Predictions of a model fitted to DFT for known or invented materials (not simulated directly).

[an ML model of a learned potential] amorphous Ge27S16As9Se48: density = 3.80 g/cm³
[an ML model of a learned potential] amorphous Sb95Ba5 oxynitride with 35% N: density = 5.06 g/cm³